Machine-learning estimates, not calculations

Crystal; Space group; System; Functional; Pairing energy (> 0 is attractive) for (F_O–La_Hf) (q = +1) formed from F_O (q = +1) + La_Hf (q = 0) [eV]
monoclinic HfO₂; P2₁/c, monoclinic; complex of F substituting for O and La substituting for Hf; surrogate DFT-HSE06; 0.33